{"compound": "Zn(0001)/1L-MoSe₂", "method": "ML-r2SCAN+rVV10 with HSE06 band edges", "remark": "this method failed a lab check", "φBn [eV]": 0.6}
{"compound": "Pd(100)/1L-ZrS₂", "method": "ML-r2SCAN+rVV10 with HSE06 band edges", "remark": "this method failed a lab check", "φBn [eV]": 0.6}
{"compound": "CoSi₂(111)/1L-Sb₂Te₃", "method": "ML-r2SCAN+rVV10 with HSE06 band edges", "remark": "this method failed a lab check", "φBn [eV]": 0.0}
{"compound": "WSi₂(110)/1L-SnSe", "method": "ML-r2SCAN+rVV10 with HSE06 band edges", "remark": "this method failed a lab check", "φBn [eV]": 0.6}